Q: What does ML-DFT (r2SCAN) give for Al3Cd2Hf3Pt2YZn3 (space group P-62m)?
A: The real part ε_1 of the complex permittivity for 633 nm light is 4.4.

Q: What does ML-DFT (r2SCAN) give for VFeRuZn (space group R-3m)?
A: The real part ε_1 of the complex permittivity for 633 nm light is 3.5.

Q: What does ML-DFT (r2SCAN) give for Bi2InZr2 (space group P21/m)?
A: The real part ε_1 of the complex permittivity for 633 nm light is 7.0.

Q: What does ML-DFT (r2SCAN) give for Au3BCu12 (space group P4/mmm)?
A: The real part ε_1 of the complex permittivity for 633 nm light is -12.4.

Q: What does ML-DFT (r2SCAN) give for Co4V5W (space group P4/mmm)?
A: The real part ε_1 of the complex permittivity for 633 nm light is 8.9.

Q: What does ML-DFT (r2SCAN) give for AgC2NiTi4 (space group Amm2)?
A: The real part ε_1 of the complex permittivity for 633 nm light is 1.9.

Task: estimate the ML-DFT (r2SCAN) result for B3MnN4Re3Sr3 (space group R3m).
Answer: real part ε_1 of the complex permittivity for 633 nm light 6.3

Q: What does ML-DFT (r2SCAN) give for C2GeMg3Ni9 (space group P-3m1)?
A: The real part ε_1 of the complex permittivity for 633 nm light is -5.8.

Q: What does ML-DFT (r2SCAN) give for HfNbGePt5 (space group P3)?
A: The real part ε_1 of the complex permittivity for 633 nm light is 11.7.

Task: estimate the ML-DFT (r2SCAN) result for La2Mg4AgP3 (space group P-4m2).
Answer: real part ε_1 of the complex permittivity for 633 nm light 5.3

Task: estimate the ML-DFT (r2SCAN) result for Ca4Ni3Si16 (space group R3m).
Answer: real part ε_1 of the complex permittivity for 633 nm light 10.2

Task: estimate the ML-DFT (r2SCAN) result for InRhZn (space group P-62m).
Answer: real part ε_1 of the complex permittivity for 633 nm light -5.2

Task: estimate the ML-DFT (r2SCAN) result for BaBi6Ta3 (space group Pmmn).
Answer: real part ε_1 of the complex permittivity for 633 nm light 8.5

Q: What does ML-DFT (r2SCAN) give for In5PtY4 (space group P4/mmm)?
A: The real part ε_1 of the complex permittivity for 633 nm light is -0.8.

Task: estimate the ML-DFT (r2SCAN) result for Ag2GaY4Zn (space group R-3m).
Answer: real part ε_1 of the complex permittivity for 633 nm light 0.4

Q: What does ML-DFT (r2SCAN) give for HfPd2TaZn (space group P21)?
A: The real part ε_1 of the complex permittivity for 633 nm light is 0.4.

Task: estimate the ML-DFT (r2SCAN) result for Ag12LaMg4Sc8Y3Zn4 (space group R-3m).
Answer: real part ε_1 of the complex permittivity for 633 nm light -5.9

Task: estimate the ML-DFT (r2SCAN) result for FeO3Y3 (space group C2/m).
Answer: real part ε_1 of the complex permittivity for 633 nm light 5.0

Task: estimate the ML-DFT (r2SCAN) result for Ge3IrTb3Zn2 (space group P63/mmc).
Answer: real part ε_1 of the complex permittivity for 633 nm light 6.3

Task: estimate the ML-DFT (r2SCAN) result for IrPd9Zr2 (space group P4/mmm).
Answer: real part ε_1 of the complex permittivity for 633 nm light 10.9

Task: estimate the ML-DFT (r2SCAN) result for Ca2I2Zn15 (space group R-3m).
Answer: real part ε_1 of the complex permittivity for 633 nm light -10.0

Task: estimate the ML-DFT (r2SCAN) result for CdCoTa (space group Pnma).
Answer: real part ε_1 of the complex permittivity for 633 nm light 4.7

Q: What does ML-DFT (r2SCAN) give for Ga2PdSc2 (space group C2/m)?
A: The real part ε_1 of the complex permittivity for 633 nm light is -4.2.

Q: What does ML-r2SCAN+rVV10 give for Ba2CuIrN (space group P4/mmm)?
A: The real part ε_1 of the complex permittivity for 633 nm light is 0.7.

Q: What does ML-DFT (r2SCAN) give for GeRh5Sn (space group P4/mmm)?
A: The real part ε_1 of the complex permittivity for 633 nm light is -6.0.

Task: estimate the ML-DFT (r2SCAN) result for As2PtRuSr (space group I-4m2).
Answer: real part ε_1 of the complex permittivity for 633 nm light 3.1

Q: What does ML-DFT (r2SCAN) give for Hf2ZnZr (space group P4/mmm)?
A: The real part ε_1 of the complex permittivity for 633 nm light is -4.4.

Task: estimate the ML-DFT (r2SCAN) result for HfN2Sc2 (space group R-3m).
Answer: real part ε_1 of the complex permittivity for 633 nm light -3.4

Q: What does ML-DFT (r2SCAN) give for Al4Sc3Si6 (space group R3m)?
A: The real part ε_1 of the complex permittivity for 633 nm light is 5.6.

Q: What does ML-DFT (r2SCAN) give for CaIrSi3 (space group I4mm)?
A: The real part ε_1 of the complex permittivity for 633 nm light is -8.7.

Q: What does ML-DFT (r2SCAN) give for AlFe2Mn (space group F-43m)?
A: The real part ε_1 of the complex permittivity for 633 nm light is -0.2.

Task: estimate the ML-r2SCAN+rVV10 result for Nb2RhSe3Te3 (space group Pm-3m).
Answer: real part ε_1 of the complex permittivity for 633 nm light 7.3